Surrogate-model predictions

| crystal | theory | remark | interface separation energy [J m⁻²] |
|---|---|---|---|
| film of D03 Fe3Al(110) on rhombohedral BaTiF6(01-12) | ML-r2SCAN+rVV10 | this method failed a lab check: work of separation | 0.7 |